# Estimates from a network trained on simulations for possibly hypothetical materials

- orthorhombic Li2CdSiO4 (No. 31): ML-DFT (r2SCAN) maximum longitudinal piezoelectric strain constant 9.0 pC/N
- Sm2Cu(SO4)2(TeO3)2 (P-1), at 300 K: ML-r2SCAN+U median group velocity vg of the heat carriers 2.32 km/s
- Ti5Si3(10−10)/Pt3Sn(111) interface: ML-r2SCAN+rVV10 (remark: this method failed a lab check) equilibrium contact angle 0 degrees
- tetragonal OMg4Ni2 (No. 136): ML-DFT (r2SCAN) K/μ 2.21
- tetragonal HgSnF6 (No. 137): ML-hybrid DFT (HSE06) estimated direct band gap 4.31 eV
- monoclinic LaLiGeSe3 (No. 11): ML-r2SCAN+rVV10 ⟨ωph⟩ 147 cm-1
- orthorhombic Ba7YCo3Si (No. 74): ML-r2SCAN+rVV10 min(E_non-FM) − EFM -18 meV per magnetic atom
- tetragonal Mg5NiAu6 (No. 121): ML-DFT (r2SCAN) ρ0λ product 12.4 ×10⁻¹⁶ Ω m²
- monoclinic MgCo8 (No. 5): ML-DFT (r2SCAN) solar absorptance αs (opaque) 30.6 %
- tetragonal YTiNi6 (No. 123): ML-DFT (r2SCAN) Poisson's ratio ν 0.305
- orthorhombic BaFeInO4 (No. 63): ML-r2SCAN+U energy offset ΔE to the next same-spin valence band 0.037 eV
- monoclinic Zr4GeTa2O14 (No. 15), neutral O vacancy: ML-r2SCAN+U ΔM_tot per vacancy -0.003 Bohr magnetons
- monoclinic Cu2ZnPS4 (No. 7): ML-r2SCAN + spin-orbit coupling spin splitting of the valence band 0.07 meV
- tetragonal BaLaFe4 (No. 116): ML-DFT (r2SCAN) largest sphere-integrated spin magnetisation 2.75 Bohr magnetons
- triclinic C11H17F3O4Br (No. 2): ML-r2SCAN+rVV10 splitting of the top two valence bands 0.154 eV
- trigonal Sr3Ni2PuO9 (No. 164): ML-r2SCAN+U 33 component of the elastic stiffness tensor in Voigt notation 245 GPa
- rhombohedral SrRuAl2 (No. 166): ML-DFT (r2SCAN) ωp,max 5.23 eV
- trigonal Sr2NiCu6 (No. 164): ML-DFT (r2SCAN) average interband contribution to Im(ε) in the 800–2500 nm range 37.9
- rhombohedral CdAlAsSe (No. 160): ML-DD-r2SCANH with spin-orbit coupling smallest vertical gap relative to the band gap Eg, both from DD-r2SCANH 0.000 eV
- monoclinic ZnBF5 (No. 14): ML-r2SCAN shifted to the HSE06 gap long-wavelength birefringence 0.0126
- orthorhombic Li2UO2(NiO3) (No. 63): ML-hybrid DFT (HSE06) high-frequency polarizability α∞ 11.6 Å³ per formula unit
- monoclinic IrTe3 (No. 10): ML-r2SCAN+rVV10 E 101 GPa
- monoclinic KRu7Br29F8 (No. 14): ML-r2SCAN+rVV10 highest LO phonon frequency at Γ 502 cm-1
- tetragonal La2MgAg2 (No. 127): ML-DFT (r2SCAN) reflectance trough wavelength 432 nm
- orthorhombic RuY5Rh6 (No. 65): ML-DFT (r2SCAN) density of electronic states at εF 0.461 per eV per atom
- UTl2O6 (C2/c): ML-r2SCAN+rVV10 net magnetic moment μ 0.000 μB per atom
- rhombohedral AuNb2Se (No. 166): ML-r2SCAN+rVV10 reflectivity for light of wavelength 650 nm 53.6 %
- triclinic Zn3In3Pb6Se8S4 (No. 2): ML-DFT (r2SCAN) 33 component of the elastic stiffness tensor in Voigt notation 63 GPa
- orthorhombic Sr5W3O14 (No. 41), (010) surface plane, from the bulk band edges: ML-r2SCAN+U CBM depth below vacuum 2.71 eV
- monoclinic Hf3Ti3Al5Fe5O24 (No. 8): ML-r2SCAN+U volume 10.5 Å3/atom
- Sm2O3 (Pm): ML-DFT (r2SCAN) E_coh (SOC) 6.95 eV per atom
- RbHfSe2F (P21/m): ML-r2SCAN+rVV10 estimated direct band gap 1.80 eV